Estimates, from a fitted model

For each compound: ML-estimated average volume per atom [Å³]; ML-estimated thermal expansion coefficient [10⁻⁶/K]
H4CoC6Br2N2 = 14.4, 22
RbSnCl3 = 32, 29
Cmce K2.4Rb0.6Na2SnAs3 = 30, 27
Sr2ErBFe2O8 = 12.3, 9
NaPtF6 = 13.5, 25
CaGaP = 22, 15
Ba2YCrO6 = 14.7, 9
NaEu2Si4O10F = 13.6, 11
Ta3CoS6 = 17.1, 11
K2EuSiS5 = 26, 19
K2Ga2AgSb3 = 30, 24
ScTaCoNiO6 = 10.8, 9
BiO2N10H3 = 11.7, 24
Mn2H16C3N2Se3O14 = 10.1, 23
LiNb2CdPO9 = 12.2, 7.8
Ba2AlInSe5 = 30, 12